At the ML-r2SCAN with HSE06 band edges level, Au3In on AlAs(001) (remark: this method failed a lab check) shows an electron injection barrier of 1.12 eV.
According to ML-r2SCAN with HSE06 band edges, RhPb2 on ZnO(000-1) (remark: this method failed a lab check) has an electron injection barrier of 0.80 eV.
At the ML-r2SCAN with HSE06 band edges level, RhSb on Si(110), with segregated Al (remark: this method failed a lab check) shows an electron injection barrier of 0.61 eV.
According to ML-r2SCAN with HSE06 band edges, a C49-TiSi2 contact on β-Ga2O3(100) (remark: this method failed a lab check) has an electron injection barrier of 0.19 eV.
At the ML-r2SCAN with HSE06 band edges level, a ScSb contact on Si(110), with Sb segregated at the interface (remark: this method failed a lab check) shows an electron injection barrier of 0.29 eV.
At the ML-r2SCAN with HSE06 band edges level, a Hf5Si3 contact on c-BN(001) (remark: this method failed a lab check) shows an electron injection barrier of 3.11 eV.
At the ML-r2SCAN with HSE06 band edges level, an Au3Cu contact on AlN(10-10) (remark: this method failed a lab check) shows an electron injection barrier of 3.20 eV.
At the ML-r2SCAN with HSE06 band edges level, Nb2Se3 on ZnO(000-1) (remark: this method failed a lab check) shows an electron injection barrier of 0.70 eV.
According to ML-r2SCAN with HSE06 band edges, Ni2In3 on CdZnTe2(110) (remark: this method failed a lab check) has an electron injection barrier of 0.65 eV.
At the ML-r2SCAN with HSE06 band edges level, Zr2Ni on diamond(111) (remark: this method failed a lab check) shows an electron injection barrier of 4.07 eV.
According to ML-r2SCAN with HSE06 band edges, a W5Si3 contact on 6H-SiC(0001) (remark: this method failed a lab check) has an electron injection barrier of 1.14 eV.
At the ML-r2SCAN with HSE06 band edges level, YCu2 on Cd2SeTe(110) (remark: this method failed a lab check) shows an electron injection barrier of -0.32 eV.
At the ML-r2SCAN with HSE06 band edges level, a Zr5Si3 contact on F-terminated diamond(100) (remark: this method failed a lab check) shows an electron injection barrier of 0.43 eV.
At the ML-r2SCAN with HSE06 band edges level, TaSn2 on InAlAs2(001) (remark: this method failed a lab check) shows an electron injection barrier of 0.65 eV.
According to ML-r2SCAN with HSE06 band edges, a PdSn3 contact on CdTe(001) (remark: this method failed a lab check) has an electron injection barrier of 0.35 eV.
According to ML-r2SCAN with HSE06 band edges, a ScNiGa2 contact on AlGaN2(000-1) (remark: this method failed a lab check) has an electron injection barrier of 1.87 eV.
At the ML-r2SCAN with HSE06 band edges level, ScAl3 on GaP(001) (remark: this method failed a lab check) shows an electron injection barrier of 0.93 eV.
According to ML-r2SCAN with HSE06 band edges, a LaH2 contact on In2AsP(110) (remark: this method failed a lab check) has an electron injection barrier of -0.28 eV.
At the ML-r2SCAN with HSE06 band edges level, a Mg3La contact on InAlP2(001) (remark: this method failed a lab check) shows an electron injection barrier of 0.76 eV.
At the ML-r2SCAN with HSE06 band edges level, Sc2Pt on CdSe(10-10) (remark: this method failed a lab check) shows an electron injection barrier of -0.31 eV.
According to ML-r2SCAN with HSE06 band edges, a HfMo2 contact on ZnS(001) (remark: this method failed a lab check) has an electron injection barrier of 1.05 eV.
At the ML-r2SCAN with HSE06 band edges level, a Ru2Si contact on Ga2AsSb(110) (remark: this method failed a lab check) shows an electron injection barrier of 0.04 eV.
At the ML-r2SCAN with HSE06 band edges level, an YIn3 contact on InGaAs2(001) (remark: this method failed a lab check) shows an electron injection barrier of -0.41 eV.
At the ML-r2SCAN with HSE06 band edges level, a TiP contact on α-Ga2O3(11-20) (remark: this method failed a lab check) shows an electron injection barrier of 0.35 eV.
According to ML-r2SCAN with HSE06 band edges, Hf3Ge2 on AlGaN2(10-10) (remark: this method failed a lab check) has an electron injection barrier of 1.42 eV.
At the ML-r2SCAN with HSE06 band edges level, VGe2 on BP(001) (remark: this method failed a lab check) shows an electron injection barrier of 1.10 eV.
According to ML-r2SCAN with HSE06 band edges, a PtTe2 contact on SiGe(110) (remark: this method failed a lab check) has an electron injection barrier of 0.69 eV.
According to ML-r2SCAN with HSE06 band edges, Pt2Si on c-BN(110) (remark: this method failed a lab check) has an electron injection barrier of 2.86 eV.
At the ML-r2SCAN with HSE06 band edges level, a NbRh3 contact on InAs(100) (remark: this method failed a lab check) shows an electron injection barrier of -0.27 eV.
According to ML-r2SCAN with HSE06 band edges, YSn3 on GaAs(001) (remark: this method failed a lab check) has an electron injection barrier of 0.32 eV.
At the ML-r2SCAN with HSE06 band edges level, an YPt3 contact on InGaP2(001) (remark: this method failed a lab check) shows an electron injection barrier of 0.76 eV.
At the ML-r2SCAN with HSE06 band edges level, Mg on β-Ga2O3(-201) (remark: this method failed a lab check) shows an electron injection barrier of -0.37 eV.